Predictions of a model fitted to DFT for real and hypothetical materials:

ThHf2N3 (#148); ML-r2SCAN; compression modulus: 233 GPa
Mn2PdS6 (#12); ML-r²SCAN+rVV10; compression modulus: 40.4 GPa
Zr4CO5 (C2); ML-r2SCAN; compression modulus: 188 GPa
Ca2MgCuN (#123); ML-r2SCAN; compression modulus: 60 GPa